Crystal, Symmetry, System, Theory, Work function φ [eV]
Sc2SiAs, Cmcm, (101) surface, ML-r2SCAN, 4.03